Task: estimate the ML-DFT (r2SCAN) result for rhombohedral Y₆USe₁₂ (R-3) (calculated at 300 K).
Answer: four phonon percent of heat carrying phonons scattering 7.2

Q: What does ML-r2SCAN+U give for CaTa2Cr2NiO10 (P21/c) (at 300 K)?
A: The four phonon percent of heat carrying phonons scattering is 4.76.

Task: estimate the ML-DFT (r2SCAN) result for monoclinic Mg₄Al₇In₄AgO₂₄ (P2₁/m) (calculated at 300 K).
Answer: four phonon percent of heat carrying phonons scattering 5.09

Q: What does ML-DFT (r2SCAN) give for monoclinic LiTi₂In₂Au₃S₈ (P2₁/m) (calculated at 300 K)?
A: The four phonon percent of heat carrying phonons scattering is 18.2.

Q: What does ML-r2SCAN+rVV10 give for trigonal CsKCd₂As₂ (P-3m1) (calculated at 300 K)?
A: The four phonon percent of heat carrying phonons scattering is 17.6.

Q: What does ML-r2SCAN+U give for orthorhombic RaCe₂O₄ (Pnma) (calculated at 300 K)?
A: The four phonon percent of heat carrying phonons scattering is 8.5.

Q: What does ML-r2SCAN+U give for orthorhombic MnGeO₄ (Pmma) (calculated at 300 K)?
A: The four phonon percent of heat carrying phonons scattering is 2.63.

Task: estimate the ML-DFT (r2SCAN) result for rhombohedral NdGa₃(InO₃)₄ (R32) (calculated at 300 K).
Answer: four phonon percent of heat carrying phonons scattering 7.6

Task: estimate the ML-DFT (r2SCAN) result for GeS2 (P3121) (at 300 K).
Answer: four phonon percent of heat carrying phonons scattering 11.2

Task: estimate the ML-r2SCAN+rVV10 result for Sr3Se2Br2 (I213) (at 300 K).
Answer: four phonon percent of heat carrying phonons scattering 9.9

Task: estimate the ML-DFT (r2SCAN) result for tetragonal AgZn₂(PO₄)₂ (I4cm) (calculated at 300 K).
Answer: four phonon percent of heat carrying phonons scattering 27.9

Q: What does ML-DFT (r2SCAN) give for orthorhombic NaK₂AsO₄ (Pmn2₁) (calculated at 300 K)?
A: The four phonon percent of heat carrying phonons scattering is 23.5.

Task: estimate the ML-r2SCAN+U result for triclinic Mg₆Sc₃CoSb₃O₁₉ (P-1) (calculated at 300 K).
Answer: four phonon percent of heat carrying phonons scattering 3.87

Task: estimate the ML-DFT (r2SCAN) result for rhombohedral AgBi₂TaO₆ (R3) (calculated at 300 K).
Answer: four phonon percent of heat carrying phonons scattering 17.3

Q: What does ML-r2SCAN+U give for NiCo2Ti3(TaO4)6 (R3) (at 300 K)?
A: The four phonon percent of heat carrying phonons scattering is 6.9.

Q: What does ML-DFT (r2SCAN) give for rhombohedral LiInS₂ (R-3m) (calculated at 300 K)?
A: The four phonon percent of heat carrying phonons scattering is 14.2.

Q: What does ML-DFT (r2SCAN) give for cubic LaNiSb (F-43m) (calculated at 300 K)?
A: The four phonon percent of heat carrying phonons scattering is 19.2.

Task: estimate the ML-r2SCAN+U result for monoclinic Ca₂PdTiO₆ (P2₁/c) (calculated at 300 K).
Answer: four phonon percent of heat carrying phonons scattering 8.2

Task: estimate the ML-DFT (r2SCAN) result for trigonal SrCaAg₂As₂ (P-3m1) (calculated at 300 K).
Answer: four phonon percent of heat carrying phonons scattering 16.2

Task: estimate the ML-r2SCAN+U result for rhombohedral NiCO₃ (R-3) (calculated at 300 K).
Answer: four phonon percent of heat carrying phonons scattering 5.65

Q: What does ML-r2SCAN+rVV10 give for monoclinic Ag₂In₂Te₃Se (C2) (calculated at 300 K)?
A: The four phonon percent of heat carrying phonons scattering is 33.7.

Q: What does ML-r2SCAN+rVV10 give for monoclinic Mg₃Ge₃MoPb₆Se₁₈ (C2/m) (calculated at 300 K)?
A: The four phonon percent of heat carrying phonons scattering is 12.3.

Task: estimate the ML-r2SCAN+U result for SrMn3O4 (P21) (at 300 K).
Answer: four phonon percent of heat carrying phonons scattering 11.8

Q: What does ML-DFT (r2SCAN) give for tetragonal AgFeSe₂ (I-42d) (calculated at 300 K)?
A: The four phonon percent of heat carrying phonons scattering is 34.7.

Task: estimate the ML-r2SCAN+U result for tetragonal BVSbO₆ (P4₂nm) (calculated at 300 K).
Answer: four phonon percent of heat carrying phonons scattering 2.63

Q: What does ML-DFT (r2SCAN) give for Li7VO6 (R3) (at 300 K)?
A: The four phonon percent of heat carrying phonons scattering is 9.6.

Q: What does ML-r2SCAN+rVV10 give for tetragonal Ag₂MgGeSe₄ (I-42m) (calculated at 300 K)?
A: The four phonon percent of heat carrying phonons scattering is 30.9.

Q: What does ML-r2SCAN+rVV10 give for monoclinic BiGaCr₂S₆ (P2₁/m) (calculated at 300 K)?
A: The four phonon percent of heat carrying phonons scattering is 7.3.

Task: estimate the ML-r2SCAN+U result for rhombohedral Mn₃FeO₈ (R-3m) (calculated at 300 K).
Answer: four phonon percent of heat carrying phonons scattering 3.59

Task: estimate the ML-r2SCAN+U result for orthorhombic HoFeO₃ (Pnma) (calculated at 300 K).
Answer: four phonon percent of heat carrying phonons scattering 8.7

Q: What does ML-DFT (r2SCAN) give for rhombohedral Na₇SbO₆ (R3) (calculated at 300 K)?
A: The four phonon percent of heat carrying phonons scattering is 9.6.